# Properties predicted by machine learning for real and hypothetical materials

Formula  Symmetry  System  Theory  Remark  Result
Fe3Ni6Ag  P21/m  -  ML-r²SCAN  -  Young's modulus 199 GPa
triclinic DyHoAs<sub>6</sub>Se<sub>12</sub>  No. 1  -  ML-r²SCAN  4f moments left out  net magnetic moment 0.000 μB per atom
tetragonal WPtCo  No. 129  -  ML-r²SCAN  -  daylight through a 10 nm film 13.2 %
orthorhombic HfSb  No. 63  -  ML-r²SCAN  -  universal anisotropy index 0.47
orthorhombic ZrPtCu  No. 63  -  ML-r²SCAN  -  elastic constant (C12) 137 GPa
amorphous Ta96Sr4 oxide  -  -  ML-r2SCAN with HSE06's shift  a learned potential made the glass; this method failed a lab check  refractive index at 633 nm 2.093
hexagonal CrPd<sub>5</sub>  No. 189  -  ML-r²SCAN  -  elastic constant (C13) 122 GPa
NiAu2AlO6  C2/c  -  ML-r2SCAN+U  -  magnon bandwidth 22.9 meV
Ba2Sr3Sn3Ge2As10  Pm  -  ML-HSE06  -  estimated least direct gap with spin-orbit coupling 0.51 eV
monoclinic MgZr<sub>2</sub>Au<sub>6</sub>  No. 12  -  ML-r²SCAN  -  permittivity at 633 nm (ε2) 18.3
trigonal RaLiAl<sub>2</sub>B<sub>5</sub>O<sub>12</sub>  No. 147  -  ML-r²SCAN  -  highest longitudinal phonon frequency at gamma 1528 cm-1
tetragonal Cu<sub>2</sub>GaAlSe<sub>4</sub>  No. 121  silicon substituting for aluminum (SiAl), in the growth that favours it most  ML-r2SCAN with HSE06 band edges  further charges may be stable  formation energy with Fermi level at valence band top (charge +1) -0.03 eV